# ML estimates for real and hypothetical materials (not first-principles results)

At the ML-r²SCAN level, HfV2Ga4 (I4/mmm) shows a shear modulus of 95 GPa.
According to ML-r2SCAN+rVV10 with HSE06 band edges, a cubic TiPtGe(100)/cubic LiBr(100) heterostructure has a valence offset (film less substrate) of 3.4 eV.
At the ML-r2SCAN+rVV10 with HSE06 band edges level, Fe(110) on SnO2-ended BaSnO3(001) (cubic perovskite structure) shows an electron barrier of -0.4 eV.
According to ML-r²SCAN, a (0001)-oriented surface of Sr₂NH (#166) has a surface energy of 0.4 J/m2.